At the ML-r2SCAN with hybrid band edges level, an a-Si0.5In0.5O1.5N0.17 gate dielectric on 4H-SiC (remark: a learned potential made the glass; this method failed a lab check) shows a conduction band offset (barrier for electrons) of -0.83 eV.
According to ML-r2SCAN+rVV10, the (001) facet of LaScHgSe4 (Imma, no. 74) has an IP of 5.79 eV.
At the ML-r2SCAN+rVV10 level, non-crystalline Ta-Al-Ti-Y-O (cation ratio Ta:Al:Ti:Y = 37:25:21:17) (remark: a learned potential made the glass) shows an elastic modulus of 113 GPa.
At the ML model of a dielectric-dependent hybrid with spin–orbit coupling level, K0.5Na0.5TaO3/Ca0.5Pb0.5Zr0.5Sn0.5O3 on LaAl0.5Ga0.5O3(001) (remark: this method failed a lab check) shows a barrier height for electrons going from K0.5Na0.5TaO3 to Ca0.5Pb0.5Zr0.5Sn0.5O3 of 1.58 eV.
According to ML-HSE06, Mo3Bi2S9 (P-62m, no. 189) has an estimated band gap of 1.06 eV.
According to ML-r2SCAN with hybrid band edges, an a-Zn0.6Si0.4O1.4 gate dielectric on 4H-SiC (remark: a learned potential made the glass; this method failed a lab check) has a conduction band offset (barrier for electrons) of 0.00 eV.
According to ML-r2SCAN+rVV10, amorphous Si77Se23 oxide (remark: a learned potential made the glass) has an elastic modulus of 56 GPa.
At the ML-r2SCAN with hybrid band edges level, an a-Be0.6P0.4O1.6 gate dielectric on GaN (remark: a learned potential made the glass; this method failed a lab check) shows a conduction band offset (barrier for electrons) of 4.25 eV.
At the ML-HSE06 level, CuV4S8 (F-43m) shows an estimated band gap of 0.00 eV.
According to ML-rev-vdW-DF2, SrSeSbP (P4mm) has an estimated band gap of 0.00 eV.
At the ML-r2SCAN level, LiTaGa2 (P4/mmm, no. 123) shows an estimated band gap of 0.00 eV.
At the ML-r2SCAN level, ZnSiP2 (Pna21, no. 33) shows an εs of 11.1.